crystal	space group	functional	remark	result
Au$_{2}$Ga$_{3}$Zr$_{2}$	Cmmm, No. 65	ML-DFT-r2SCAN	-	predicted band gap 0.00 eV
TaRu/GaN(0001) metal-semiconductor junction	-	ML-DFT-r2SCAN	-	interface energy 1.05 J/m²
Pr$_{3}$Se$_{3}$Te$_{3}$Tl	P1, No. 1	ML-DFT-r2SCAN	-	mean lattice thermal conductivity with one isotope of each element at 300 K by the Boltzmann equation in r2SCAN 0.80 W/(m K)
(101)-oriented InPd$_{2}$Ta surface	I4/mmm, No. 139	ML-DFT-r2SCAN	-	work function 4.62 eV
Ca3(AlO3)2	R-3c	ML-DD-r2SCANH	-	predicted band gap 7.26 eV
tetragonal Zr$_{3}$Te(110)/hexagonal Ti$_{2}$GaC(0001) interface	-	ML-r2SCAN+rVV10	this method failed a lab check	work of separation 3.73 J/m²
LaSe$_{2}$/BP(110) metal-semiconductor junction	-	ML-r2SCAN with HSE06 band edges	this method failed a lab check	electron barrier 1.33 eV
As$_{2}$CdRbTi	Pmmn, No. 59	ML-r2SCAN+rVV10	without LO-TO splitting	highest zone-center phonon 296 cm⁻¹